| crystal | space group | system | theory | remark | result |
|---|---|---|---|---|---|
| Y7Zn | P4/mmm, #123 | (101) facet | ML-RPBE | - | DFT-RPBE adsorption energy E_ads of H -0.94 eV |
| Be3Ga28Pd7Au11 | P-6, #174 | - | ML-r2SCAN | - | incompressibility 109 GPa |
| amorphous Ge52Mg40Ti8 oxide | - | - | ML-r2SCAN | a learned potential made the glass | formation energy per atom (ΔE_f) -2.48 eV per atom |
| a-Se69La17Mn14 | - | - | ML-r²SCAN+rVV10 | a learned potential made the glass | Young's modulus of elasticity 32.8 GPa |
| spinel zinc rhodium oxide | - | O-site N, under the most favorable growth conditions for the defect | ML-r²SCAN with HSE06 band edges | further charges may be stable | energy of defect formation with the Fermi level at the gap centre 2.14 eV |
| trigonal SrZn2P2(0001) with a hexagonal Tc(0001) overlayer | - | - | ML-r²SCAN+rVV10 | this method failed a lab check | work per unit area to separate the interface into two free surfaces 2.41 J/m2 |
| Hg3S2Cl2 | I2_13, #199 | T/K = 300 | ML-r²SCAN+rVV10 | - | isotopically pure lattice thermal conductivity 0.78 W m⁻¹ K⁻¹ |
| CaMnOSe | Cmc2_1, #36 | T/K = 300 | ML-r2SCAN | - | isotopically pure lattice thermal conductivity 4.1 W m⁻¹ K⁻¹ |
| Ca3AlGa5P8 | C2/c, #15 | (111) facet, from the bulk band edges | ML-HSE06 | - | VBM depth below vacuum 4.54 eV |
| YCuSe2 | P2/m | (100) surface | ML-r2SCAN | - | VBM depth below vacuum 5.35 eV |
| Mg (magnesium) | Pm-3n, #223 | dilute-limit Ru incorporation | ML-r2SCAN | - | enthalpy of solution from the pure element -0.10 eV |
| ZrAl2Zn18CoAg2 | Pmmm, #47 | (011) facet | ML-r2SCAN | - | work function φ 4.33 eV |
| W (tungsten) | Pm-3n, #223 | dilute-limit Pd incorporation | ML-r2SCAN | - | enthalpy of solution from the pure element 0.66 eV |
| Ca2Mg15Al2 | R-3m, #166 | - | ML-PBEsol | - | electron-phonon resistivity at 300 K 17.9 μΩ cm |
| Ba2Ti4O9F2 | C2/m | (010) surface, from the bulk band edges | ML-HSE06 | - | VBM depth below vacuum 6.62 eV |
| RhPS | P2_1/c, #14 | - | ML-r2SCAN | without LO-TO splitting | highest Γ-point phonon frequency 488 cm-1 |